{"formula": "As2O15PV3", "sg": "No. 12", "xc": "ML-r2SCAN", "high-frequency dielectric constant": 4.17}
{"formula": "In2MgS4", "sg": "No. 66", "case": "In-on-S antisite defect", "xc": "ML-HSE06", "remark": "further charges may be stable", "E(+/0) - E_VBM [eV]": 2.32}
{"formula": "C13H15As3O3", "sg": "No. 9", "xc": "ML-r2SCAN+rVV10", "electron effective mass [m0]": 5.3}
{"formula": "Sr2Au3", "sg": "R-3m", "case": "(10-14) surface", "xc": "ML-RPBE", "E_ad of H using RPBE [eV]": 0.06}
{"formula": "amorphous (ZnO)0.41(SnO2)0.29(SiO2)0.15(GeO2)0.15", "xc": "ML-r2SCAN+rVV10", "remark": "a learned potential made the glass", "elastic modulus [GPa]": 95}
{"formula": "B2BiFe2O9Ti", "sg": "No. 4", "xc": "ML-r2SCAN+U", "hole effective mass m_h* [m0]": 26.0}
{"formula": "LaScO3–YInO3 heterointerface, coherently strained to (001)-oriented BaSnO3", "xc": "an ML model of a dielectric-dependent hybrid + SOC", "remark": "this method failed a lab check", "conduction band step from LaScO3 to YInO3 [eV]": -1.35}
{"formula": "Ir5S8Ta", "sg": "No. 216", "xc": "ML-r2SCAN", "remark": "without LO-TO splitting", "highest optical phonon frequency at Γ [cm-1]": 436}
{"formula": "Br3ClCsSb", "sg": "No. 2", "xc": "ML-G0W0 with spin-orbit coupling", "predicted E_g [eV]": 4.35}
{"formula": "1L BiOBr supported on WSi2(110)", "xc": "ML-r2SCAN+rVV10", "unrelaxed work of adhesion [J m⁻²]": 0.51}
{"formula": "MgGa12Al7", "sg": "R-3", "xc": "ML-r2SCAN", "bulk elastic modulus [GPa]": 65}
{"formula": "LaPt2Si4", "sg": "No. 62", "xc": "ML-r2SCAN", "predicted E_g [eV]": 0.00}